formula, space group, system, functional, remark, result
Al, Fm-3m, dilute Pt solute, ML-DFT (r2SCAN), -, solution enthalpy referenced to the pure solute element -2.11 eV
"Pm-3m barium zirconate (110)/P4₂/mnm scandium dioxide (110), fit 2", -, -, ML-r2SCAN+rVV10 with HSE06 band edges, -, VBM of the film relative to the substrate -0.40 eV
monolayer PdS2 on Zn(10-10), -, -, ML-r2SCAN+rVV10, -, unrelaxed work of separation W_sep 0.44 J/m^2
"melt-quenched amorphous Al₇₅B₂₅ (at.%, 2.241 g/cm3)", -, -, ML-r2SCAN+rVV10, a learned potential made the glass, formation energy per atom (E_form) 0.20 eV per atom
glassy 41.2Al₂O₃·47.3SiO₂·11.5La₂O₃, -, -, an ML model of a learned potential, -, ρ 3.30 g/cm3
niobium oxide (Nb₂O₅), P4₂/mmc, -, ML-DFT (r2SCAN), -, estimated bandgap energy 1.78 eV
P-43m copper tantalum selenide (110)/F-43m aluminum arsenide (111)A, -, -, ML-r2SCAN+rVV10 with HSE06 band edges, -, VBM of the film relative to the substrate -0.51 eV
ZnHf2O5, P63/mmc, "O migration by the vacancy mechanism, charge: -2, path: the easiest", ML-r2SCAN on a learned potential's paths, -, activation barrier for hopping 0.80 eV
C₁₀H₁₆N₂O₇, P1, -, ML-hybrid DFT (HSE06), -, estimated bandgap energy 5.74 eV
palladium(111)–magnesium fluoride (110) interface, -, -, ML-r2SCAN+rVV10 with HSE06 band edges, -, n-SBH 3.52 eV
amorphous hafnium oxide covered by BaHf, -, -, ML-DFT (r2SCAN), a learned potential made the glass; this method failed a lab check, metal gate effective work function 3.27 eV
1L-MoS₂ supported on CuZn(110), -, -, ML-r2SCAN+rVV10, -, unrelaxed work of separation W_sep 0.66 J/m^2
RuSTe, Pbca, (100) facet, ML-DFT (r2SCAN), -, ionization energy 4.90 eV
amorphous Zr51Hf42Si7 oxynitride with 50% N, -, -, ML-DFT (r2SCAN), a learned potential made the glass, static relative permittivity εr 26.2
AsGe₂Mg₂P₃, Pc, -, ML-DFT (r2SCAN), -, E_form -0.38 eV per atom
Hf5Mn3Ga2B10, P63/mmc, "neutral B vacancy, B-rich", ML-DFT (r2SCAN), -, ΔEf 1.73 eV
glassy Si₂₄Te₂₈Se₄₈, -, -, ML-r2SCAN+D3, a learned potential made the glass, formation energy per atom (ΔEf) -0.21 eV per atom
KSnPS4, P21, -, ML-DFT (r2SCAN), -, ε_inf 5.16
actinium samarium telluride (AcSmTe₆), P2, -, ML-r2SCAN+rVV10, -, E_form -1.18 eV per atom
potassium tantalum niobium oxide (K₂TaNbO₆), Amm2, -, ML-DFT (r2SCAN), -, ε_elec from r2SCAN 4.72
C2/c tin niobate (100) contacted by P6₃/mmc lanthanum(0001), -, -, ML-r2SCAN+rVV10 with HSE06 band edges, this method failed a lab check, n-SBH 0.30 eV
glassy 28.9Ta₂O₅·51.9HfO₂·19.3Al₂O₃, -, -, ML-DFT (r2SCAN), a learned potential made the glass, static relative permittivity εr 15.7
Na2BaSiO4, I-42m, -, ML-DFT (r2SCAN), -, static dielectric constant 9.9
Ba-Hg compound Ba₃Hg₅, P6₃/mcm, -, ML-DFT (r2SCAN), -, plasma energy 2.59 eV
Y-Ni-Ga compound YNi₃Ga₄, P4/mmm, (102) facet, ML-DFT (r2SCAN), -, electron work function 4.20 eV
Sc-Ga compound Sc₅Ga₂, C2/c, (100) facet, ML-DFT (r2SCAN), -, electron work function 3.21 eV
Sc-Cu-Sn compound Sc₆CuSn₂, P-62m, -, ML-DFT (r2SCAN), -, plasma energy 2.62 eV
amorphous Zr58W23Si19, -, -, ML-DFT (r2SCAN), a learned potential made the glass; the modulus is about 15% above a fully relaxed glass's, Young's modulus E 119 GPa
BRbS₄U, P2₁/m, temperature: 300, ML-DFT (r2SCAN), -, "Tr(κL)/3 of the isotopically pure material at 300 K (BTE, r2SCAN functional) 1.14 W/m-K"
amorphous SiO2/HfO2 with an oxide layer of 50% Ge and 50% Sr, -, -, ML-DFT (r2SCAN), a learned potential made the glass; this method failed a lab check; the HfO2 is largely crystalline, threshold voltage shift ΔVth -0.633 V
R-3m BaGeF6(01-12) on Ia-3d Y3Al5O12(110), -, -, ML-r2SCAN+rVV10 with HSE06 band edges, -, VBM of the film relative to the substrate -3.19 eV
Os2TaAl, P-3m1, -, ML-DFT (r2SCAN), -, shear modulus μ 157 GPa